Estimates from a network trained on simulations for known or invented materials (not first-principles results).

amorphous SiO2/HfO2 with an oxide layer of 50% La and 50% Tm by ML-r²SCAN (remark: a learned potential made the glass; this method failed a lab check; the HfO2 is largely crystalline) → ΔVth -0.456 V
SiO2/HfO2 (amorphous, dipole layer: Rb oxide, cation dose: 3.6×10¹⁴/cm²) by ML-r²SCAN (remark: a learned potential made the glass; this method failed a lab check; the HfO2 is largely crystalline) → ΔVth -2.192 V
amorphous SiO2/HfO2 with an oxide layer of 75% Ca and 25% Ba by ML-r²SCAN (remark: a learned potential made the glass; this method failed a lab check; the HfO2 is largely crystalline) → ΔVth -1.045 V
a-SiO2/YbO_x/a-HfO2 by ML-r²SCAN (remark: a learned potential made the glass; this method failed a lab check; the HfO2 is largely crystalline) → ΔVth -0.253 V
SiO2/HfO2 (amorphous, oxide dipole layer with W/Rb = 75/25) by ML-r²SCAN (remark: a learned potential made the glass; this method failed a lab check; the HfO2 is largely crystalline) → ΔVth -0.877 V
SiO2/HfO2 (amorphous, oxide dipole layer with Ti/Bi = 75/25) by ML-r²SCAN (remark: a learned potential made the glass; this method failed a lab check; the HfO2 is largely crystalline) → ΔVth -0.265 V
SiO2/HfO2 (amorphous, oxide dipole layer with Sn/Ga = 75/25) by ML-r²SCAN (remark: a learned potential made the glass; this method failed a lab check; the HfO2 is largely crystalline) → ΔVth 0.019 V
amorphous SiO2/HfO2 with an oxide layer of 75% Th and 25% Te by ML-r²SCAN (remark: a learned potential made the glass; this method failed a lab check; the HfO2 is largely crystalline) → ΔVth -0.497 V
SiO2/HfO2 (amorphous, oxide dipole layer with Sn/Ca = 75/25) by ML-r²SCAN (remark: a learned potential made the glass; this method failed a lab check; the HfO2 is largely crystalline) → ΔVth -0.253 V
amorphous SiO2/HfO2 with an oxide layer of 75% W and 25% Sn by ML-r²SCAN (remark: a learned potential made the glass; this method failed a lab check; the HfO2 is largely crystalline) → ΔVth -0.245 V
amorphous SiO2/HfO2 with an oxide layer of 75% Sn and 25% V by ML-r²SCAN (remark: a learned potential made the glass; this method failed a lab check; the HfO2 is largely crystalline) → ΔVth -0.080 V
SiO2/HfO2 (amorphous, oxide dipole layer with Ca/Pr = 50/50) by ML-r²SCAN (remark: a learned potential made the glass; this method failed a lab check; the HfO2 is largely crystalline) → ΔVth -0.777 V
SiO2/HfO2 (amorphous, oxide dipole layer with Pa/V = 75/25) by ML-r²SCAN (remark: a learned potential made the glass; this method failed a lab check; the HfO2 is largely crystalline) → ΔVth -0.258 V
SiO2/HfO2 (amorphous, oxide dipole layer with Sr/Sn = 75/25) by ML-r²SCAN (remark: a learned potential made the glass; this method failed a lab check; the HfO2 is largely crystalline) → ΔVth -0.914 V
SiO2/HfO2 (amorphous, oxide dipole layer with Th/Sm = 75/25) by ML-r²SCAN (remark: a learned potential made the glass; this method failed a lab check; the HfO2 is largely crystalline) → ΔVth -0.405 V
SiO2/HfO2 (amorphous, oxide dipole layer with Na/Ca = 50/50) by ML-r²SCAN (remark: a learned potential made the glass; this method failed a lab check; the HfO2 is largely crystalline) → ΔVth -1.274 V
SiO2/HfO2 (amorphous, oxide dipole layer with Eu/Th = 75/25) by ML-r²SCAN (remark: a learned potential made the glass; this method failed a lab check; the HfO2 is largely crystalline) → ΔVth -0.398 V
SiO2/HfO2 (amorphous, oxide dipole layer with Ca/W = 50/50) by ML-r²SCAN (remark: a learned potential made the glass; this method failed a lab check; the HfO2 is largely crystalline) → ΔVth -0.493 V
amorphous SiO2/HfO2 with an oxide layer of 50% Pr and 50% Sr by ML-r²SCAN (remark: a learned potential made the glass; this method failed a lab check; the HfO2 is largely crystalline) → ΔVth -0.948 V
SiO2/HfO2 (amorphous, oxide dipole layer with Ge/Sc = 75/25) by ML-r²SCAN (remark: a learned potential made the glass; this method failed a lab check; the HfO2 is largely crystalline) → ΔVth -0.074 V
SiO2/HfO2 (amorphous, oxide dipole layer with In/Sc = 75/25) by ML-r²SCAN (remark: a learned potential made the glass; this method failed a lab check; the HfO2 is largely crystalline) → ΔVth -0.135 V
SiO2/HfO2 (amorphous, oxide dipole layer with Mo/Ce = 75/25) by ML-r²SCAN (remark: a learned potential made the glass; this method failed a lab check; the HfO2 is largely crystalline) → ΔVth -0.395 V
SiO2/HfO2 (amorphous, oxide dipole layer with Ra/Sr = 75/25) by ML-r²SCAN (remark: a learned potential made the glass; this method failed a lab check; the HfO2 is largely crystalline) → ΔVth -1.187 V
amorphous SiO2/HfO2 with an oxide layer of 75% Ti and 25% Ag by ML-r²SCAN (remark: a learned potential made the glass; this method failed a lab check; the HfO2 is largely crystalline) → ΔVth -0.377 V
a-SiO2/a-HfO2 interface with Al–Cs oxide interlayer (cation ratio 50:50, total cation dose 10.9×10¹⁴ cm⁻²) by ML-r²SCAN (remark: a learned potential made the glass; this method failed a lab check; the HfO2 is largely crystalline) → ΔVth -1.055 V
amorphous SiO2/HfO2 with an oxide layer of 75% Sm and 25% Be by ML-r²SCAN (remark: a learned potential made the glass; this method failed a lab check; the HfO2 is largely crystalline) → ΔVth -0.399 V
SiO2/HfO2 (amorphous, oxide dipole layer with Gd/Ti = 50/50) by ML-r²SCAN (remark: a learned potential made the glass; this method failed a lab check; the HfO2 is largely crystalline) → ΔVth -0.221 V
SiO2/HfO2 (amorphous, oxide dipole layer with Li/Mo = 75/25) by ML-r²SCAN (remark: a learned potential made the glass; this method failed a lab check; the HfO2 is largely crystalline) → ΔVth -0.866 V
amorphous SiO2/HfO2 with an oxide layer of 75% Sn and 25% W by ML-r²SCAN (remark: a learned potential made the glass; this method failed a lab check; the HfO2 is largely crystalline) → ΔVth -0.129 V
SiO2/HfO2 (amorphous, oxide dipole layer with Nd/Ti = 50/50) by ML-r²SCAN (remark: a learned potential made the glass; this method failed a lab check; the HfO2 is largely crystalline) → ΔVth -0.301 V
SiO2/HfO2 (amorphous, oxide dipole layer with Ag/W = 75/25) by ML-r²SCAN (remark: a learned potential made the glass; this method failed a lab check; the HfO2 is largely crystalline) → ΔVth -0.866 V